# Surrogate-model predictions for real and hypothetical materials (not first-principles results)

compound	symmetry	method	remark	result
La3ErMg11Ni4Au	No. 123	ML-r2SCAN	4f moments left out	maximum local spin magnetic moment μ_spin within a sphere 0.25 μB
Nb3Se2Si4	No. 12	ML-r2SCAN	-	minimum Drude plasma frequency over polarization directions 1.81 eV
RaY2O4	No. 62	ML-r2SCAN	-	predicted band-gap deformation potential dE_g/d ln V -0.31 eV
ClGeRhSn2	No. 119	ML-r2SCAN	-	real part of the dielectric constant at a wavelength of 633 nm 8.8